Fm-3m RbF(100) on I41/amd YPO4(100) by ML-r2SCAN+rVV10 with HSE06 band edges → valence offset (film less substrate) -1.15 eV
F-43m SiC(111)B on P63mc InN(10-10) by ML-r2SCAN+rVV10 with HSE06 band edges → valence offset (film less substrate) 0.23 eV
BaSrTi2O6(110) [perovskite (100)]/ZnSe(110) by ML-r2SCAN+rVV10 with HSE06 band edges → valence offset (film less substrate) -1.76 eV
HoNiSb(110)/LaCuOSe(100) by ML-r2SCAN+rVV10 with HSE06 band edges (remark: 4f levels left out) → valence offset (film less substrate) 1.23 eV
Ag2SO4(001)/MgF2(100) by ML-r2SCAN+rVV10 with HSE06 band edges → valence offset (film less substrate) 3.87 eV
P63/mmc BN(0001) on P21/c As2S3(010) by ML-r2SCAN+rVV10 with HSE06 band edges → valence offset (film less substrate) -0.48 eV
AgCu2PS4(110)/Y2MoO6(100) by ML-r2SCAN+rVV10 with HSE06 band edges → valence offset (film less substrate) 1.60 eV
P-4m2 AlInP2(001) [zincblende (100)] on P-3m1 BaMg2Bi2(0001) by ML-r2SCAN+rVV10 with HSE06 band edges → valence offset (film less substrate) -1.10 eV
P63mc ZnO(11-20) on P63/mmc MoTe2(0001) by ML-r2SCAN+rVV10 with HSE06 band edges → valence offset (film less substrate) -1.36 eV
Pnma SrHfO3(010) on F-43m InAs(110), fit 2 by ML-r2SCAN+rVV10 with HSE06 band edges → valence offset (film less substrate) -2.67 eV
cubic ZnS(110)/Pb2O3(10-1) by ML-r2SCAN+rVV10 with HSE06 band edges → valence offset (film less substrate) 0.49 eV
CdAs2(100)/GaP(110) by ML-r2SCAN+rVV10 with HSE06 band edges → valence offset (film less substrate) 0.34 eV